Machine-learning estimates, not calculations

* baddeleyite-type HfO$_2$, Si-O pair (Si$_{\mathrm{O}}$–O$_{\mathrm{i}}$): estimated HSE06 E$_b$ for Si$_{\mathrm{O}}^{••}$ + O$_{\mathrm{i}}$′′ → (Si$_{\mathrm{O}}$-O$_{\mathrm{i}}$)$^{×}$ (isolated defects minus complex) 3.53 eV